Read every value below as a machine-learned estimate of what the stated method would give, not as a calculation or measurement. Some random noise has been added.

Within ML-r2SCAN+rVV10, the relaxed work of separation (impurity left on the energetically preferred surface) for an overlayer of In(101) on Al2O3(100) (β-gallia structure) with P at 3/4 monolayer coverage at the buried interface (remark: this method failed a lab check: a work of adhesion's change between two substrates) comes to 0.3 J/m².
For reference, the ML-HSE06 pair binding strength (energy by which the neutral pair lies below its separate neutral constituents) for a complex of N substituting for Ge and an extra Hf atom between lattice sites at nearest-neighbour separation in SiGe (F-43m) is 2.5 eV.
For a system consisting of Pt on the Ge sublattice as a nearest neighbour of Pd on the Si sublattice in SiGe, ordered as zinc blende (the real alloy is random), the ML-HSE06 binding energy (energy released when two neutral defects form a neutral pair) is 0.0 eV.
The segregation energy (minimum dopant energy over interface sites minus its energy within the semiconductor) that ML-r2SCAN assigns to the Mn interstitial at the interface of WB on Si(110) (remark: an idealized interface) is about -2.2 eV.
Entry for NiGe on Si(001) with the Fe interstitial at the interface (remark: an idealized interface): ML-r2SCAN dopant segregation energy (best interface site relative to the semiconductor interior, negative if the interface is preferred) = -2.89 eV.
ML-HSE06 | a pair of adjacent defects in wurtzite BeO comprising Se occupying one O site and interstitial Zr | neutral-state binding energy | about 0.09 eV
For the first-neighbour pair formed by Bi substituting for C and interstitial W in 3C-SiC, the ML-HSE06 pair dissociation energy (energy needed to split the neutral pair into isolated neutral defects) is about 0.5 eV.
For a single Bi atom replacing Sc as a nearest neighbour of Sn substituting for Sc in bixbyite Sc2O3, the binding energy (energy released when two neutral defects form a neutral pair) at the ML-HSE06 level of theory is about 1.0 eV.
Method: ML-r2SCAN+rVV10; property: work of adhesion (energy per area to part the interface into relaxed surfaces, leaving the impurity where the energy is lower); structure: the interface between NiAl(110) and rhombohedral perovskite-type LaAlO3(10-10) containing 9.3 atoms/nm² of C (remark: this method failed a lab check: a work of adhesion's change between two substrates); value: about 0.8 J/m².
For an overlayer of Cu(001) on V2C(111) (ζ-Fe2N structure) with 4.5 atoms of S per square nanometre at the buried interface (remark: not checked against measurements), the relaxed work of separation (impurity left on the energetically preferred surface) expected from ML-r2SCAN is 1.0 J/m2.
For a system consisting of the complex formed when the Zr interstitial joins a single Bi3V defect in Ge, the ML-HSE06 interstitial trapping energy (energy before capture minus energy after, neutral charge states throughout) is 1.5 eV.
Evaluating the defect-pair binding energy for the nearest-neighbour pair of one vanadium atom in place of a host Zn atom and the O vacancy in wurtzite ZnO (remark: all defects neutral) with ML-HSE06 gives 0.18 eV.
